# Learned estimates of DFT results for materials that may not exist (not calculations)

Crystal & Theory & Remark & Result \\
\hline
film of cubic Ar(111) on orthorhombic Ta$_3$N$_5$(023) & ML-r2SCAN+rVV10 with HSE06 band edges & - & band offset VBM(Ar) − VBM(Ta$_3$N$_5$) -5.28 eV \\
film of cubic ErAuSn(110) on hexagonal perovskite Ba$_5$Nb$_4$O$_{15}$(0001) & ML-r2SCAN+rVV10 with HSE06 band edges & 4f levels left out & band offset VBM(ErAuSn) − VBM(Ba$_5$Nb$_4$O$_{15}$) 3.84 eV \\
film of zinc-blende ZnTe(100) on tetragonal CuInS$_2$(110) & ML-r2SCAN+rVV10 with HSE06 band edges & - & band offset VBM(ZnTe) − VBM(CuInS$_2$) 0.36 eV \\
film of monoclinic V$_2$Se$_9$(110) on cubic PbS(100) & ML-r2SCAN+rVV10 with HSE06 band edges & - & band offset VBM(V$_2$Se$_9$) − VBM(PbS) -0.79 eV \\
film of rock-salt NaI(100) on cuprite Cu$_2$O(110) & ML-r2SCAN+rVV10 with HSE06 band edges & - & band offset VBM(NaI) − VBM(Cu$_2$O) -1.60 eV \\
film of cubic Ar(111) on zircon-type CaCrO$_4$(110) & ML-r2SCAN+rVV10 with HSE06 band edges & - & band offset VBM(Ar) − VBM(CaCrO$_4$) -2.35 eV \\
film of cubic NaCl(110) on ε-ZnO$_2$H$_2$(101) & ML-r2SCAN+rVV10 with HSE06 band edges & - & band offset VBM(NaCl) − VBM(ZnO$_2$H$_2$) -0.24 eV \\
film of rhombohedral Sb$_2$Te$_3$(0001) on monoclinic YNbO$_4$(22$\bar{1}$) & ML-r2SCAN+rVV10 with HSE06 band edges & - & band offset VBM(Sb$_2$Te$_3$) − VBM(YNbO$_4$) 3.16 eV \\